Estimated by a model fitted to DFT

formula & theory & remark & ideal work of separation [J/m^2] \\
\hline
Ni₂B (101)/hexagonal YSi₂ (10-11) & estimated r²SCAN+rVV10 & - & 3.3 \\
Fm-3m Ag(111) on P63/m PrBr3(10-10) & estimated r²SCAN+rVV10 & this method failed a lab check: work of separation & 0.4 \\
Ti₃Se₄ (11-20)/Ge₂As₂Te₅ (0001) & estimated r²SCAN+rVV10 & this method failed a lab check: work of separation & 0.2 \\
HoRh (100)/ScVO₄ (101) & estimated r²SCAN+rVV10 & this method failed a lab check: work of separation & 2.3 \\
Ta₂C (10-10)/PtIn₂ (111) & estimated r²SCAN+rVV10 & - & 3 \\
Pm (0001)/hexagonal GaN (0001)A & estimated r²SCAN+rVV10 & this method failed a lab check: work of separation & 3.8 \\
Pt (111)/Ir (100) & estimated r²SCAN+rVV10 & - & 4.7 \\
RbDyO₂ (10-14)/ZnCN₂ (110) & estimated r²SCAN+rVV10 & - & 0.8 \\
ZrTe (10-10)/Sb₂Se₃ (100) & estimated r²SCAN+rVV10 & this method failed a lab check: work of separation & 0.3 \\
Ta₄N₅ (100)/Nb₂AlC (0001) & estimated r²SCAN+rVV10 & - & 3.8 \\
P6/mmm BaAg5(10-10) on I-42d MgSiAs2(001) & estimated r²SCAN+rVV10 & this method failed a lab check: work of separation & 1.5 \\
Fd-3m PrPt2(100) on Pnma ZrGe(110) & estimated r²SCAN+rVV10 & - & 3 \\